Q: What does ML-r2SCAN with HSE06's shift give for Hf–Ti–Ge–O–N glass (21.4 at.% Hf, 10.2 at.% Ti, 6 at.% Ge, 36.8 at.% O and 25.6 at.% N) (remark: a learned potential made the glass; this method failed a lab check)?
A: The estimated optical band gap E_g from the Tauc plot is 3.19 eV.

Task: estimate the ML-r2SCAN with HSE06's shift result for Si–Al–O–N glass (34.7 at.% Si, 3 at.% Al, 39.3 at.% O and 23.1 at.% N) (remark: a learned potential made the glass; this method failed a lab check).
Answer: estimated optical band gap E_g from the Tauc plot 5.44 eV

Q: What does ML-r2SCAN with HSE06's shift give for Nb16.8Si11.3Zr2.4O69.5 glass (remark: a learned potential made the glass; this method failed a lab check)?
A: The estimated optical band gap E_g from the Tauc plot is 4.45 eV.

Task: estimate the ML-r2SCAN with HSE06's shift result for Bi23.2Al13Si3.1O60.6 glass (remark: a learned potential made the glass; this method failed a lab check).
Answer: estimated optical band gap E_g from the Tauc plot 3.51 eV

Task: estimate the ML-r2SCAN with HSE06's shift result for amorphous Si43B40Zn17 oxide (remark: a learned potential made the glass; this method failed a lab check).
Answer: estimated optical band gap E_g from the Tauc plot 5.69 eV

Q: What does ML-r2SCAN with HSE06's shift give for Te12.4B12.4Si10.6O64.6 glass (remark: a learned potential made the glass; this method failed a lab check)?
A: The estimated optical band gap E_g from the Tauc plot is 4.01 eV.

Task: estimate the ML-r2SCAN with HSE06's shift result for B22.7Al15.4Zn2.4O59.5 glass (remark: a learned potential made the glass; this method failed a lab check).
Answer: estimated optical band gap E_g from the Tauc plot 6.35 eV

Task: estimate the ML-r2SCAN with HSE06's shift result for Y34.4Hf4.7O60.9 glass (remark: a learned potential made the glass; this method failed a lab check).
Answer: estimated optical band gap E_g from the Tauc plot 5.28 eV

Task: estimate the ML-r2SCAN with HSE06's shift result for NbBSe glass (atomic ratio Nb:B:Se = 21:18:61) (remark: a learned potential made the glass; this method failed a lab check).
Answer: estimated optical band gap E_g from the Tauc plot 1.80 eV

Task: estimate the ML-r2SCAN with HSE06's shift result for GaGeSe glass (atomic ratio Ga:Ge:Se = 19:10:71) (remark: a learned potential made the glass; this method failed a lab check).
Answer: estimated optical band gap E_g from the Tauc plot 1.47 eV

Q: What does ML-r2SCAN with HSE06's shift give for Al24.8Hf6.6B5.8La1.5O61.3 glass (remark: a learned potential made the glass; this method failed a lab check)?
A: The estimated optical band gap E_g from the Tauc plot is 6.14 eV.

Task: estimate the ML-r2SCAN with HSE06's shift result for Ge14.8Zn9.2W6In5.3O64.7 glass (remark: a learned potential made the glass; this method failed a lab check).
Answer: estimated optical band gap E_g from the Tauc plot 4.04 eV

Q: What does ML-r2SCAN with HSE06's shift give for amorphous Ga66Al34 oxide (remark: a learned potential made the glass; this method failed a lab check)?
A: The estimated optical band gap E_g from the Tauc plot is 3.77 eV.

Q: What does ML-r2SCAN with HSE06's shift give for Te17.6Nb7.7Zr6.7O67.9 glass (remark: a learned potential made the glass; this method failed a lab check)?
A: The estimated optical band gap E_g from the Tauc plot is 3.72 eV.

Q: What does ML-r2SCAN with HSE06's shift give for P19Si11.2O69.8 glass (remark: a learned potential made the glass; this method failed a lab check)?
A: The estimated optical band gap E_g from the Tauc plot is 7.56 eV.

Task: estimate the ML-r2SCAN with HSE06's shift result for amorphous Ni55Hf45 oxynitride with 14% N (remark: a learned potential made the glass; this method failed a lab check).
Answer: estimated optical band gap E_g from the Tauc plot 3.76 eV